However they are worded, all statements below give machine-learned estimates of the named method's results, not calculations or measurements. Some random noise has been added.

For a system consisting of the Mo interstitial sitting between the Be film and the Si(110) surface (remark: an idealized interface), the ML-predicted r²SCAN segregation energy (energy change on moving the dopant from inside the semiconductor to its most stable interface site) is about -2.4 eV.
ML-predicted r²SCAN+rVV10 puts the relaxed work of adhesion for Cu(001) in contact with anti-anatase-structured Mo₂N(001) across an interface containing 11.1 atoms/nm² of O (remark: this method has passed no lab check, and failed one on pairs that react) at about 1.9 J/m2.
Entry for the Ir(001)/rutile-structured IrO₂(101) stack with C at a coverage of 0.80 ML between the layers (remark: this method has passed no lab check, and failed one on pairs that react): ML-predicted r²SCAN+rVV10 relaxed work of separation (cost per unit area of detaching the film, with the impurity on the more favourable face) = 3.4 J/m2.
We consider Bi on Al's site next to interstitial Hf in rhombohedral LaAlO3 (R-3c), for which the ML-predicted HSE06 association energy (positive = bound) for neutral defects is 1.7 eV.
Using ML-predicted HSE06, we find that the binding energy (positive if they attract) (between neutral defects) for a cadmium atom occupying an indium lattice site neighboring gold at an interstitial site ($\mathrm{Cd_{In}}$–$\mathrm{Au_{i}}$) in ZB indium(III) phosphide is about 0.9 eV.
The table lists the ML-predicted r²SCAN+rVV10 relaxed separation energy per unit area for the CuPd(110)/SiO₂(111) (α-cristobalite type) stack with Si at an areal density of 4.8 nm^-2 between the layers (remark: this method failed a lab check: a work of adhesion's change between two substrates) as 0.6 J/m2.
